| compound | space group | method | result |
|---|---|---|---|
| Mg2ZnO3 | Cmc21 | ML-r2SCAN | electronic permittivity by r2SCAN 3.15 |
| hafnium thorium oxide HfThO4 | P21212 | ML-r2SCANh | static dielectric constant 25.6 |